At the ML-r2SCAN+rVV10 level, P63/m Nb3Se4(10-10) on P63mc ZnS(10-10) [4H polytype] shows an interface dipole of -0.9 eV. According to ML-r2SCAN+U, BiCo₂F₉ in C2 has a predicted volume deformation potential of the minimum direct band gap of 0.4 eV. At the ML-r2SCAN meta-GGA level, TiV₂₃CrTc₁₄ in P1 shows an energy span of the magnon dispersion of 168 meV. At the ML-r2SCAN meta-GGA level, CeInNi in P6₂22 shows a spectral reflectance R(λ) at 650 nm of 55 %. At the ML-r2SCAN meta-GGA level, hafnium tungstate in C2/c (at 300 K) shows a lattice thermal conductivity κ_L of 3.5 W/m-K. According to ML-r2SCAN+rVV10, KAuBiBr in C2/m has a −Re(ε)/Im(ε) at a wavelength of 633 nm of 0.0. At the ML-r2SCAN meta-GGA level, Ba₃CaPd₂ in C2/m shows a C13 of 9 GPa. At the ML-r2SCAN meta-GGA level, Ti₄VCN₄ in R3m shows a magnetization of 0.00 T. At the ML-r2SCAN+rVV10 level, PbS(100) [Fm-3m] on Cs₂O(0001) [R-3m] shows an interface dipole of 1.6 eV. According to ML-r2SCAN+rVV10, P63/mmc BaAgP(10-10) on Pnna BiTaO4(100), fit 2 has a closest atomic contact across the interface of 2.2 Å. At the ML-r2SCAN meta-GGA level, Ti₅AuCu₃ in Ima2 shows a cohesive energy E_c of 4.5 eV per atom. At the ML-r2SCAN+U level, RbCuAsO₄ in I-4 shows a Weiss temperature of -15 K. At the ML-r2SCAN+rVV10 level, TaCo₄Sr₃ in I4/mmm shows a DOS(E_F) of 0.48 per eV per atom. At the ML-r2SCAN meta-GGA level, Mg₄CdS₅ in I4/m shows a polaron binding energy for holes of 108 meV. According to ML-r2SCAN+U shifted to the HSE06 gap, Cu2HfSnO6 in R3 has a direct absorption coefficient at 589 nm of 0 per μm. According to ML-r2SCAN meta-GGA, AgLiIn₂Sn₂S₈ in Imm2 has an E_coh (SOC) of 3.4 eV per atom. At the ML-r2SCAN meta-GGA level, Pr₆As₂Se₃P in C2/m shows a spectral reflectance R(λ) at 633 nm of 14 %. At the ML-r2SCAN+rVV10 level, Ba4Sr4Te5As2 in Cmmm shows a dE_g/dP of -54 meV/GPa. At the ML-r2SCAN shifted to the HSE06 gap level, K2GeAsPO7 in P21/c shows a direct absorption onset at α = 10 μm⁻¹ of 6.4 eV. At the ML-r2SCAN meta-GGA level, CaSi(BO₃)₂ in R-3 shows a predicted minimum direct energy gap of 6.8 eV. At the ML-r2SCAN meta-GGA level, VWCr₂ in Fm-3m shows a logarithmic derivative of the magnetic moment with respect to volume of 6.8. At the ML-r2SCAN meta-GGA level, a (1 0 -2)-oriented YMoO₄ surface in P2₁/c shows an occupied surface-state level above the bulk VBM of 0.42 eV. According to ML-r2SCAN meta-GGA, BaCu(AsO4)F in Cc has a max. energy harvesting FoM of 1.7 GPa. At the ML-r2SCAN with HSE06 band edges level, a S substitutional on F (S_F) in SrZnAsF in P4/nmm (remark: further charges may be stable) shows a (0/-1) defect level below the bottom of the conduction band of 1.3 eV. According to ML-r2SCAN + spin-orbit coupling, Ba5Sb2O2 in Fmmm has a CB spin-splitting coefficient α of 0.000 eV Å. According to ML-r2SCAN+U, BaMn8O16 in P2/c has an E(VB) − E(VB−1) in the spin channel of the valence-band maximum of 0.01 eV. At the ML-r2SCAN meta-GGA level, Fe₃B₄ in Immm shows a width of the widest forbidden frequency range between phonon bands of 97 1/cm. At the ML-r2SCAN meta-GGA level, CaLa2Ag5Ge3As2 in R3m shows a DOS(E_F) of 0.29 per eV per atom. At the ML-r2SCAN meta-GGA level, AlTaO4 in P2/c shows a dE_g/dP of 10 meV/GPa. According to ML-r2SCAN meta-GGA, NaLiCu₂O₄ in Cm has an electron DOS effective mass of 3 m0. At the ML-r2SCAN+rVV10 level, C8H8LaNO9 in P-1 shows a C33 of 58 GPa. At the ML-r2SCAN+rVV10 with HSE06 band edges level, AgAlS₂(101) [I-42d] with a SrTiO₃(100) [Pm-3m] overlayer shows a conduction band lineup (SrTiO₃ measured from AgAlS₂) of -1.6 eV.